Within ML-r2SCAN, Sr2Ac6Cu2Sn6Br15 in R3m, no. 160 is found to have a cohesive energy Ec of 4.0 eV atom⁻¹.

Pb3SbF11 in Cmcm, no. 63 was studied in ML-r²SCAN+rVV10, where its cohesive energy Ec equals 4.0 eV atom⁻¹.